ML-r2SCAN+rVV10 gives PaZn2Ag2Cl9 [P-1] (at 300 K) a percentage of κ_lat carried by phonon coherences of 33.2.
ML-r2SCAN+rVV10 predicts that K2LiAl5SiS11 [P-1] (at 300 K) has a percentage of κ_lat carried by phonon coherences of 35.7.
ML-r2SCAN predicts that K9Ti9SbTe17 [P3m1] (at 300 K) has a percentage of κ_lat carried by phonon coherences of 15.1.
ML-r2SCAN gives Li2ScHfN3 [R3m] (at 300 K) a percentage of κ_lat carried by phonon coherences of 2.4.
ML-r2SCAN gives Hf2FePdBi2 [I-42d] (at 300 K) a percentage of κ_lat carried by phonon coherences of 2.0.
ML-r2SCAN predicts that NH4In4I5 [P-4] (at 300 K) has a percentage of κ_lat carried by phonon coherences of 20.4.
ML-r2SCAN gives CaCdO2 [P4/mmm] (at 300 K) a percentage of κ_lat carried by phonon coherences of 2.7.
ML-r2SCAN predicts that BrCaF6 [P-1] (at 300 K) has a percentage of κ_lat carried by phonon coherences of 22.6.
ML-r2SCAN+U+rVV10 predicts that Mg2O5 [Pmmn] (at 300 K) has a percentage of κ_lat carried by phonon coherences of 4.5.
ML-r2SCAN+U predicts that Sb2GeO5 [Fddd] (at 300 K) has a percentage of κ_lat carried by phonon coherences of 25.7.
ML-r2SCAN+U gives K2Na2Mg2Ni5O11 [P-1] (at 300 K) a percentage of κ_lat carried by phonon coherences of 6.8.
ML-r2SCAN+rVV10 gives Ho6Be2Tl3Cu3Hg2Se16 [Cm] (at 300 K) a percentage of κ_lat carried by phonon coherences of 35.3.
ML-r2SCAN+rVV10 predicts that K3RbPH6Au3 [Cmmm] (at 300 K) has a percentage of κ_lat carried by phonon coherences of 17.1.
ML-r2SCAN+rVV10 gives tribarium diantimonide [P-3m1] (at 300 K) a percentage of κ_lat carried by phonon coherences of 7.4.
ML-r2SCAN predicts that sodium antimony disulfide [C2/c] (at 300 K) has a percentage of κ_lat carried by phonon coherences of 14.8.
ML-r2SCAN+U predicts that copper metasilicate [Pbcn] (at 300 K) has a percentage of κ_lat carried by phonon coherences of 5.7.